Output of a DFT surrogate for real and hypothetical materials

Hg₃(BO₃)₂ (space group Pnnm, orthorhombic)
functional: ML-r2SCAN+U shifted to the HSE06 gap
refractive index along the c axis at 589 nm: 2.04

Ba₅Al₂Ag₂Au₂O₁₂ (space group P4/mmm, tetragonal)
functional: ML-r2SCAN shifted to the HSE06 gap
refractive index along the c axis at 589 nm: 2.14

Li₃In₄Ga₄AgI₁₂ (space group Cc, monoclinic)
functional: ML-r2SCAN+rVV10 shifted to the HSE06 gap
refractive index along the c axis at 589 nm: 2.81

Pb₃As₆O₆N₈ (space group P3̄, trigonal)
functional: ML-r2SCAN shifted to the HSE06 gap
refractive index along the c axis at 589 nm: 2.23

BaGdCuSeO₂ (space group Cmcm, orthorhombic)
functional: ML-r2SCAN+rVV10 shifted to the HSE06 gap
refractive index along the c axis at 589 nm: 2.37

NdYSc2O6 (space group Pmc21)
functional: ML-r2SCAN shifted to the HSE06 gap
refractive index along the c axis at 589 nm: 2.05

Tl₂PbLaS₅ (space group P1̄, triclinic)
functional: ML-r2SCAN+rVV10 shifted to the HSE06 gap
refractive index along the c axis at 589 nm: 3.23

SiAs₄Te₇ (space group P3̄m1, trigonal)
functional: ML-r2SCAN+rVV10 shifted to the HSE06 gap
refractive index along the c axis at 589 nm: 5.13

BaHfF₆ (space group R3̄m, rhombohedral)
functional: ML-r2SCAN shifted to the HSE06 gap
refractive index along the c axis at 589 nm: 1.54

GdYS₃ (space group Cmcm, orthorhombic)
functional: ML-r2SCAN shifted to the HSE06 gap
refractive index along the c axis at 589 nm: 2.77

K2Mn(NO3)2 (space group R-3m)
functional: ML-r2SCAN+U shifted to the HSE06 gap
refractive index along the c axis at 589 nm: 1.61

K₂NaIrH₆ (space group P3̄m1, trigonal)
functional: ML-r2SCAN shifted to the HSE06 gap
refractive index along the c axis at 589 nm: 1.75

CaCu2O3 (space group Pmma)
functional: ML-r2SCAN+U+rVV10 shifted to the HSE06 gap
refractive index along the c axis at 589 nm: 1.90

ZnPbO₂ (space group P2₁/c, monoclinic)
functional: ML-r2SCAN shifted to the HSE06 gap
refractive index along the c axis at 589 nm: 2.31

CsHf₂CN₂O₂ (space group C2/c, monoclinic)
functional: ML-r2SCAN shifted to the HSE06 gap
refractive index along the c axis at 589 nm: 2.15

KTcO₄ (space group I4₁/a, tetragonal)
functional: ML-r2SCAN shifted to the HSE06 gap
refractive index along the c axis at 589 nm: 1.96

CeFeCl₆ (space group P3̄1m, trigonal)
functional: ML-r2SCAN+U+rVV10 shifted to the HSE06 gap
refractive index along the c axis at 589 nm: 2.21

RbNa₂TcO₄ (space group I4̄2m, tetragonal)
functional: ML-r2SCAN shifted to the HSE06 gap
refractive index along the c axis at 589 nm: 1.88

CaZr₂MnTeO₁₀ (space group P1̄, triclinic)
functional: ML-r2SCAN+U shifted to the HSE06 gap
refractive index along the c axis at 589 nm: 2.05

Cs₃Cr₂Br₉ (space group P6₃/mmc, hexagonal)
functional: ML-r2SCAN+U+rVV10 shifted to the HSE06 gap
refractive index along the c axis at 589 nm: 2.00

TlSb(SO₄)₂ (space group P3̄, trigonal)
functional: ML-r2SCAN shifted to the HSE06 gap+SOC
refractive index along the c axis at 589 nm: 1.89

YSc3H4S4 (space group Pmmn)
functional: ML-r2SCAN+rVV10 shifted to the HSE06 gap
refractive index along the c axis at 589 nm: 3.03

LaMg3Bi3 (space group R-3)
functional: ML-r2SCAN+rVV10 shifted to the HSE06 gap
refractive index along the c axis at 589 nm: 4.55

Fr2ScFeF8 (space group C2/m)
functional: ML-r2SCAN+U shifted to the HSE06 gap
refractive index along the c axis at 589 nm: 1.53